Machine-learning estimates, not calculations

Calculations on a Ga atom at an interstitial site paired with interstitial Na in wurtzite GaN with ML-HSE06 (remark: shallow levels aren't counted) yield an energy of the +4/+2 transition above the valence band top of 1.55 eV.
With ML-HSE06, we obtain for a nearest-neighbor pair of a Li interstitial and Al replacing a Si atom in low quartz (SiO2) (remark: shallow levels aren't counted) a transition level for +1/0 relative to the VBM of 0.31 eV.
With ML-estimated HSE06, we obtain for a vacant In site and Mn at a site normally held by In side by side in InGaZnO4 [P2/m] (an ordered alloy) (remark: shallow levels aren't counted) a -1/-2 ionization level above the VBM of 1.39 eV.
Calculations on Mo in place of one Ga atom paired with a vacancy on the O site in beta-Ga2O3 [C2/m] with ML-predicted HSE06 (remark: shallow levels aren't counted) yield a location of ε(+1/0) above the valence band edge of 3.04 eV.
Calculations on a vacant Hf site beside Lu substituting for Hf in monoclinic HfO2 with estimated HSE06 (remark: shallow levels aren't counted) yield a 0/-1 level, VBM-referenced of 1.1 eV.
Calculations on As on O's site next to Re on In's site in bixbyite In2O3 with ML-HSE06 (remark: shallow levels aren't counted) yield a ε(+5/+3) referenced to the valence band edge of 0.55 eV.
With ML-predicted HSE06, we obtain for the nearest-neighbour pair of interstitial N and the Ni interstitial in Si-I (remark: shallow levels aren't counted) a ε(+1/0) − E_V of 0.5 eV.
With estimated HSE06, we obtain for a Mn_i interstitial beside Ga at a Si site in zinc-blende SiGe [F-43m] (an ordered alloy) (remark: shallow levels aren't counted) a +1/0 level, VBM-referenced of 0.57 eV.
Calculations on Ag on Ca's site next to Ge on Ca's site in fluorite CaF2 with ML-predicted HSE06 (remark: shallow levels aren't counted) yield an energy of the -3/-4 transition above the valence band top of 9.33 eV.
With ML-HSE06, we obtain for the Lu_Si-Ti_Si pair in β-Si3N4 (remark: shallow levels aren't counted) a thermodynamic charge transition level (-2/-3) from the valence band of 5.73 eV.
With ML-estimated HSE06, we obtain for As at a Si site paired with a missing Si atom in sinoite (Si2N2O) (remark: shallow levels aren't counted) a ε(-2/-3) referenced to the valence band edge of 4.18 eV.
Calculations on interstitial F next to the Mn interstitial in cubic InP [F-43m] with ML-HSE06 (remark: shallow levels aren't counted) yield a thermodynamic +1/0 level above the valence band of 0.75 eV.
Calculations on Ca on Al's site next to Li on Al's site in α-Al2O3 [R-3c] with ML-HSE06 (remark: shallow levels aren't counted) yield an energy of the +1/0 transition above the valence band top of 0.72 eV.
With surrogate HSE06, we obtain for a nearest-neighbor pair of an extra, interstitial F atom and Cu on the La site in rhombohedral LaAlO3 [R-3c] (remark: shallow levels aren't counted) a 0/-1 ionization level above the VBM of 0.98 eV.
With estimated HSE06, we obtain for substitutional As on the Ga sublattice paired with a N_P substitution in cubic GaP (remark: shallow levels aren't counted) a +1/0 level, VBM-referenced of 0.74 eV.
With estimated HSE06, we obtain for Al on Zr's site next to Ta on Zr's site in monoclinic ZrO2 [P21/c] (remark: shallow levels aren't counted) a (+1/0) level measured from the valence band maximum of 0.71 eV.
Calculations on the Br_Si-F_i pair in 4H-SiC with surrogate HSE06 (remark: shallow levels aren't counted) yield a ε(-1/-2) referenced to the valence band edge of 2.94 eV.
With ML-estimated HSE06, we obtain for molybdenum at an aluminum site next to nitrogen in place of one arsenic atom in zinc-blende AlAs (remark: shallow levels aren't counted) a +1/0 charge-state transition energy above the VBM of 1.14 eV.
Calculations on an extra Fe atom between lattice sites adjacent to substitutional S on the Ge site in diamond-cubic Ge with ML-predicted HSE06 (remark: shallow levels aren't counted) yield a transition level above valence band (+1/0) of 0.51 eV.
Calculations on Hf occupying one Al site as a nearest neighbour of As substituting for N in wurtzite AlN with ML-predicted HSE06 (remark: shallow levels aren't counted) yield a transition level for +4/+3 relative to the VBM of 0.14 eV.
Calculations on a complex of a Re_Ti substitution and a carbon interstitial in anatase TiO2 with ML-predicted HSE06 (remark: shallow levels aren't counted) yield a thermodynamic charge transition level (+2/+1) from the valence band of 3.13 eV.
Calculations on a single Cl atom replacing O and a single B atom replacing Be on neighbouring sites in wurtzite BeO with ML-estimated HSE06 (remark: shallow levels aren't counted) yield a 0/-2 charge-state transition energy above the VBM of 7.48 eV.
Calculations on a N_i interstitial paired with a Ni_i interstitial in rock-salt MgO with estimated HSE06 (remark: shallow levels aren't counted) yield a thermodynamic charge transition level (0/-1) from the valence band of 4.73 eV.
Calculations on the first-neighbour pair formed by one N atom in an interstitial position and the Cr interstitial in ZB GaAs with estimated HSE06 (remark: shallow levels aren't counted) yield a 0/-1 level, VBM-referenced of 1.32 eV.